Estimates from a network trained on simulations for possibly hypothetical materials (not calculations)

We ran ML-r2SCAN+rVV10 on BaBe2S3 (Immm) (remark: without LO-TO splitting) and found that its ω_max(Γ) is 601 cm⁻¹.
When Mg8GaCu4B3Se16 (I-42m) is calculated with ML-r2SCAN+rVV10 (remark: without LO-TO splitting), the ω_max(Γ) is 548 cm⁻¹.
We ran ML-r2SCAN+U on NiSiB2O6 (C2/c) (remark: without LO-TO splitting) and found that its ω_max(Γ) is 1158 cm⁻¹.
When Bi2Ba3O6 (R3m) is calculated with ML-r2SCAN+rVV10 (remark: without LO-TO splitting), the ω_max(Γ) is 616 cm⁻¹.
We ran ML-r²SCAN on Ba3SrY2Sb2O12 (R3) (remark: without LO-TO splitting) and found that its ω_max(Γ) is 768 cm⁻¹.
We ran ML-r2SCAN+U on FeAuO2 (P6_3/mmc) (remark: without LO-TO splitting) and found that its ω_max(Γ) is 673 cm⁻¹.
When Zn10MoRh (R3m) is calculated with ML-r²SCAN (remark: without LO-TO splitting), the ω_max(Γ) is 265 cm⁻¹.
We ran ML-r2SCAN+rVV10 on Cs3K3Sb2 (P63/mmc) (remark: without LO-TO splitting) and found that its ω_max(Γ) is 131 cm⁻¹.